Estimated by a model fitted to DFT

{"formula": "Cu3Au-type PaIr₃ (100)/cubic YP (100) junction", "xc": "ML-estimated r²SCAN+rVV10", "work of separation [J/m²]": 3.88}
{"formula": "cubic Laves phase ZrW₂ (110)/hexagonal LaCu₂ (10-11) junction", "xc": "ML-estimated r²SCAN+rVV10", "work of separation [J/m²]": 3.22}
{"formula": "cubic TbHg (110)/bcc Na (110) junction", "xc": "ML-estimated r²SCAN+rVV10", "work of separation [J/m²]": 1.06}
{"formula": "Na (110) on top of C-terminated Ti₃AlC (001) (antiperovskite structure)", "xc": "ML-estimated r²SCAN+rVV10", "remark": "this method has passed no lab check, and failed one on pairs that react", "work of separation [J/m²]": 0.94}
{"formula": "hexagonal Ru (10-11)/orthorhombic SrCaSn (100) junction", "xc": "ML-estimated r²SCAN+rVV10", "remark": "this method failed a lab check: work of separation", "work of separation [J/m²]": 1.84}
{"formula": "Imma MgB7(010) on F-43m InP(110)", "xc": "ML-estimated r²SCAN+rVV10", "work of separation [J/m²]": 2.66}
{"formula": "R-3m Sr2NI(11-20) on R-3m NaErS2(10-11)", "xc": "ML-estimated r²SCAN+rVV10", "work of separation [J/m²]": 0.92}
{"formula": "β-BaO₂H₂ (001)/wurtz-stannite Cu₂HgSiSe₄ (010) junction", "xc": "ML-estimated r²SCAN+rVV10", "work of separation [J/m²]": 0.59}